ML-DFT (r2SCAN) gives amorphous HfO<sub>2</sub> covered by BeTi (remark: a learned potential made the glass) an unrelaxed W<sub>sep</sub> of 3.9 J/m2.
an ML model of a dielectric-dependent hybrid + spin-orbit coupling predicts that the SrTi<sub>0.25</sub>Sn<sub>0.75</sub>O<sub>3</sub>/AgNbO<sub>3</sub> heterojunction grown on Ba<sub>0.5</sub>Ca<sub>0.5</sub>Zr<sub>0.75</sub>Ti<sub>0.25</sub>O<sub>3</sub>(001) (remark: this method failed a lab check) has a conduction band offset (AgNbO<sub>3</sub> relative to SrSn<sub>0.75</sub>Ti<sub>0.25</sub>O<sub>3</sub>) of -1.7 eV.